Machine-learning estimates, not calculations

K(110)–BiOCl(001) interface by estimated r2SCAN+rVV10 (remark: this method failed a lab check: a work of adhesion's change between two substrates) → interfacial work of separation 0.7 J/m2
SrNb4O6(001) [P4/mmm] grown on Ge(110) [Fd-3m] by estimated r2SCAN+rVV10 (remark: this method failed a lab check: work of separation) → interfacial work of separation 1.3 J/m2
MoTe2(001) [P21/m] grown on V3S(110) [I-42m] by estimated r2SCAN+rVV10 → interfacial work of separation 1.4 J/m2
NiMnSb(111) [F-43m] grown on NiSi2(111) [Fm-3m] by estimated r2SCAN+rVV10 → interfacial work of separation 2.7 J/m2
P63/mcm Hf5Ge3(10-11) on Pnma Ni2Ge(101) by estimated r2SCAN+rVV10 → interfacial work of separation 3.6 J/m2
V3B2(201) [P4/mbm] grown on NbFeSb(110) [F-43m] by estimated r2SCAN+rVV10 (remark: this method failed a lab check: work of separation) → interfacial work of separation 4.2 J/m2
Mo(110) on RuO2(101) (rutile structure) by estimated r2SCAN+rVV10 (remark: this method has passed no lab check, and failed one on pairs that react) → interfacial work of separation 4.5 J/m2
CaCd2Sb2(0001) [P-3m1] grown on SrCuAs(0001) [P63/mmc] by estimated r2SCAN+rVV10 → interfacial work of separation 1.2 J/m2
NiAs(10-10) [P63/mmc] grown on AgAlSe2(101) [I-42d] by estimated r2SCAN+rVV10 (remark: this method failed a lab check: work of separation) → interfacial work of separation 0.6 J/m2
RuIn3(001) [P42/mnm] grown on LiCl(100) [Fm-3m] by estimated r2SCAN+rVV10 → interfacial work of separation 0.3 J/m2
IrO2(101) [P42/mnm] grown on Pd7Se4(010) [P21212] by estimated r2SCAN+rVV10 → interfacial work of separation 1.7 J/m2
V3Ge(100) [Pm-3n] grown on RuSi(100) [P213] by estimated r2SCAN+rVV10 (remark: this method failed a lab check: work of separation) → interfacial work of separation 4.7 J/m2
Nb3B2(111) [P4/mbm] grown on PtTe2(0001) [P-3m1] by estimated r2SCAN+rVV10 → interfacial work of separation 2.1 J/m2
Nb(110)–Mo-terminated Mo2B(001) interface by estimated r2SCAN+rVV10 (remark: this method has passed no lab check, and failed one on pairs that react) → interfacial work of separation 5.2 J/m2
Mo2N(101) [I41/amd] grown on KBr(110) [Fm-3m] by estimated r2SCAN+rVV10 (remark: this method failed a lab check: work of separation) → interfacial work of separation 0.7 J/m2
Pm-3m Sc3InN(111) on Fm-3m RbCl(100) by estimated r2SCAN+rVV10 (remark: this method failed a lab check: work of separation) → interfacial work of separation 0.7 J/m2